Approximate values: calculated results with some random noise added.

Our approximate HSE06 hybrid DFT estimate of the energy of segregation to the interface from within In₀.₅Ga₀.₅As for Mn in place of Al, Ga or In at the interface of In0.5Al0.5As on In0.5Ga0.5As(001) (1.44×10¹⁴ per cm²) is about 0.0 eV.
This section concerns substitutional Tl on Ge or Si sites at the Ge/Si(110) interface (0.8×10¹⁴ cm⁻²), whose solute segregation energy ΔE_seg referenced to a bulk-like site in Si in approximate r2SCAN meta-GGA is about -0.3 eV.
The electron injection barrier shift for the Ga dopant occupying Si site 2 in layer 3 of an amorphous Ti₀.₃₃(Si,Ge)0.67 contact to Si₀.₅Ge₀.₅ (1 Ge and 3 Si nearest neighbors, sample 4), according to approximate HSE06 (VASP, unrelaxed, k points: 2), is 0.6 eV.
According to approximate r²SCAN+rVV10 with HSE06 band edges, the ΔEc (YPO₄ relative to SrZnO₂) for a tetragonal YPO₄(100)/orthorhombic SrZnO₂(001) heterostructure equals about 3.57 eV.
The approximate r²SCAN with HSE06 band edges value of the ΦBp for HfNi2Si2 on β-Ga2O3(100) (remark: this method failed its lab check) is 3.91 eV.
Note that the approximate HSE06 hybrid DFT solute segregation energy ΔE_seg referenced to a bulk-like site in Si for interstitial Li at the Ge/Si(110) interface (1.59×10¹⁴ cm⁻²) is -0.10 eV.
Approximate r2SCAN meta-GGA predicts the ε(+3/-1) − Ev for N_O-Al_Sn in rutile tin dioxide (P4₂/mnm) (remark: Al_Sn–N_O(+3) has rearranged away from the named sites) to be about 0.8 eV.
In the case of Vac_O-S_O in B4 zinc oxide, the ε(+2/0) − Ev from approximate PBE0 is about 2.17 eV.
With the approximate r²SCAN (Ansatz, mesh ang: 32) functional, the segregation energy normalised per defect for a Σ9(221) cobalt bicrystal with carbon impurities occupying interstitial voids 1 and 3 of the boundary works out to about -0.74 eV.
Approximate r²SCAN with HSE06 band edges | Zr2Ga on AlN(000-1) (remark: this method failed its lab check) | ΦBn | about 1.9 eV
Approximate HSE06 (Ansatz, on a learned potential's structure, mesh ang: 32) segregation energy normalised per defect for a Σ = 3 (112) boundary in copper with S_Cu at the site of large free volume: -0.20 eV.
This section concerns La_Hf-C_O in monoclinic hafnium oxide (P2₁/c), whose association energy (C_O⁻² + La_Hf⁻¹ -> (C_O-La_Hf)⁻³, positive = bound) in approximate PBE0 is -0.76 eV.
The energy change on moving the impurity from the interior of GaAs to the interior of Al₀.₅Ga₀.₅As that approximate HSE06 hybrid DFT assigns to Cd in place of Al or Ga at the interface of Al0.5Ga0.5As on GaAs(001) (1.56×10¹⁴ per cm²) is 0.1 eV.
If approximate r2SCAN meta-GGA is used for vacancy-assisted diffusion of substitutional Ga on Ni sites in fcc nickel (Fm3̄m), the resulting highest saddle-point energy for solute jumps is 0.52 eV.
The predicted partitioning energy (bulk Si minus bulk Si₀.₇₅Ge₀.₂₅) for Mg substituting for Ge or Si at the Si/Si₀.₇₅Ge₀.₂₅(001) interface (1.66×10¹⁴ cm⁻²) (remark: the alloy is an ordered stand-in), using approximate HSE06 hybrid DFT, is 0.17 eV.
Next is vacancy-assisted diffusion of substitutional F on O sites in zircon-type hafnium silicate (I4₁/amd, 1+ charge state), where approximate HSE06 hybrid DFT puts the E_mig for 3D diffusion at about 3.60 eV.
